Estimated by a model fitted to DFT

## monoclinic HfO2, Hf vacancy defect adjacent to an interstitial N atom
ML-estimated hybrid DFT (HSE06) results
remark: shallow levels aren't counted
transition level above valence band (+3/+1): 0.93 eV